Estimates, from a fitted model

Columns: ML-estimated band gap [eV]; ML-estimated volume per atom [Å³ per atom]; ML-estimated thermal conductivity κ [W/(m K)]
Tl2Mg3Se3.96S0.04, 2.22 26 0.81
Cs2Hg3Se2Cl4, 2.95 32 0.324
lithium nickel fluoride LiNiF$_6$, 2.15 10.8 2.93
ZnCo(GeO$_3$)$_2$, 3.26 11.1 3.96
thulium vanadium niobium oxide TmV$_{0.1}$Nb$_{0.9}$O$_4$, 4.39 12.0 2.56
CsSc(SO$_3$)$_2$ (Pnma, orthorhombic), 5.58 16.5 1.71
MnO$_6$RbSe$_2$ (Pnma, orthorhombic), 3.77 15.8 1.38
bismuth dysprosium telluride Bi$_{1.3}$Dy$_{0.7}$Te$_3$ (R$\bar{3}$m, rhombohedral), 0.26 33 0.94
gadolinium holmium vanadium oxide Gd$_{0.55}$Ho$_{0.45}$VO$_4$, 3.63 13.6 6.6
calcium lanthanum oxide Ca$_4$La$_6$O$_{13}$, 5.13 15.8 2.04
Cs2Te0.9Se0.1Br4I2, 1.79 39 0.366
cobalt phosphoselenide (CoPSe), 0.43 14.8 15.6
BaSrP2O7, 7.23 14.7 1.38
Cu0.99La0.01O, 1.32 10.5 6.0
Zn4B5.82Co0.18SO12, 5.58 9.7 9.5
EuMgPF, 1.25 19.0 3.00